Surrogate-model predictions

Calculations on Pm-3m RuAl(100) on P63/mmc YCuO2(11-20) with estimated r2SCAN+rVV10 (remark: this method failed a lab check: work of separation) yield a work of separation of 2.2 J/m².
With estimated r2SCAN+rVV10, we obtain for I4<sub>1</sub>md NbP(103)/Fmmm Cs<sub>2</sub>P<sub>3</sub>(100) (remark: this method failed a lab check: work of separation) a work of separation of 0.7 J/m².
With estimated r2SCAN+rVV10, we obtain for P-3m1 Ge<sub>2</sub>As<sub>2</sub>Te<sub>5</sub>(0001)/R-3m KYS<sub>2</sub>(0001) a work of separation of 0.3 J/m².
Calculations on P42/mnm RuO2(110) on Fd-3m Ag2MoO4(110) with estimated r2SCAN+rVV10 (remark: this method failed a lab check: work of separation) yield a work of separation of 1 J/m².
With estimated r2SCAN+rVV10, we obtain for P6/mmm HfB<sub>2</sub>(10-11)/P6<sub>3</sub>/mmc Ta<sub>2</sub>AlC(0001) a work of separation of 4.8 J/m².
With estimated r2SCAN+rVV10, we obtain for Fd-3m LaRh2(110) on Fd-3m LaRu2(110) a work of separation of 3.7 J/m².
Calculations on R-3m HgIn(01-12)/I4/mmm Ba<sub>2</sub>ZrO<sub>4</sub>(001) with estimated r2SCAN+rVV10 (remark: this method failed a lab check: work of separation) yield a work of separation of 0.8 J/m².
With estimated r2SCAN+rVV10, we obtain for Pm-3m SrTl(110)/Pm-3m SrTiO<sub>3</sub>(100) (remark: this method failed a lab check: work of separation) a work of separation of 1.6 J/m².
With estimated r2SCAN+rVV10, we obtain for Fd-3m LaRh<sub>2</sub>(100)/Pm-3m YbIn(100) a work of separation of 3.3 J/m².
Calculations on I41md NbP(001) on R-3m BaTiF6(01-12) with estimated r2SCAN+rVV10 (remark: this method failed a lab check: work of separation) yield a work of separation of 1.1 J/m².
With estimated r2SCAN+rVV10, we obtain for Pm-3m FeRh(110)/I4/mmm TiAl<sub>3</sub>(001) a work of separation of 3.7 J/m².
With estimated r2SCAN+rVV10, we obtain for Im-3m V(110)/Imm2 Cu<sub>2</sub>GeTe<sub>3</sub>(010) a work of separation of 2.5 J/m².
Calculations on I4/mcm Co<sub>2</sub>B(211)/C2/m Nb<sub>6</sub>C<sub>5</sub>(11-1) with estimated r2SCAN+rVV10 yield a work of separation of 3.3 J/m².
Calculations on Fm-3m CoSi2(110) on Fm-3m ScB12(110) with estimated r2SCAN+rVV10 yield a work of separation of 4.1 J/m².
Calculations on P4/mmm TiAl(101)/Pm-3n Mo<sub>3</sub>Si(100) with estimated r2SCAN+rVV10 yield a work of separation of 4.1 J/m².
With estimated r2SCAN+rVV10, we obtain for Pm-3m Ti<sub>3</sub>AlC(100)/Pm-3m SrTl(100) a work of separation of 2.2 J/m².
With estimated r2SCAN+rVV10, we obtain for SrF<sub>2</sub>(110) with a CoAl(110) overlayer (remark: this method failed a lab check: a work of adhesion's change between two substrates) a work of separation of 0.5 J/m².
With estimated r2SCAN+rVV10, we obtain for Ir(111) on Sr-ended SrHfO3(101) (orthorhombic perovskite structure) (remark: this method failed a lab check: a work of adhesion's change between two substrates) a work of separation of 1.1 J/m².
With estimated r2SCAN+rVV10, we obtain for Im-3m Cs(100) on Fm-3m VN(100) a work of separation of 0.6 J/m².
With estimated r2SCAN+rVV10, we obtain for P6<sub>3</sub>/mcm Ta<sub>5</sub>N<sub>6</sub>(10-10)/I-42m Zr<sub>3</sub>GeO<sub>8</sub>(001) (remark: this method failed a lab check: work of separation) a work of separation of 2.8 J/m².
With estimated r2SCAN+rVV10, we obtain for Im-3m Na(110)/Pbcn W<sub>2</sub>C(010) a work of separation of 1.9 J/m².
With estimated r2SCAN+rVV10, we obtain for R-3m PdCoO<sub>2</sub>(01-12)/I4/m Ga<sub>2</sub>Te<sub>5</sub>(121) (remark: this method failed a lab check: work of separation) a work of separation of 0.9 J/m².
Calculations on I4/mcm Co<sub>2</sub>B(211)/I4/m Nb<sub>5</sub>Te<sub>4</sub>(110) with estimated r2SCAN+rVV10 yield a work of separation of 1.9 J/m².
Calculations on P6<sub>3</sub>/mmc MnSb(10-10)/F-43m InP(110) with estimated r2SCAN+rVV10 (remark: this method failed a lab check: work of separation) yield a work of separation of 1.3 J/m².